# A fitted model's guesses for possibly hypothetical materials

With ML-r2SCAN, we obtain for tetragonal Zr6Ni10Ge11 [No. 87] a formation energy of -0.61 eV/atom.
Calculations on trigonal Pd12Au3Ge [No. 156] with ML-r2SCAN yield a shear modulus of 38.4 GPa.